crystal & space group & method & shear modulus [GPa] \\
\hline
triclinic PbYCuS3 & P-1 & ML-DFT (r2SCAN) & 28.5 \\